According to ML-r²SCAN+rVV10 and r²SCAN, Li$_2$ZnSnTe$_2$Se$_2$ (space group P2$_1$/m) has a Fröhlich coupling constant α for electrons of 0.74.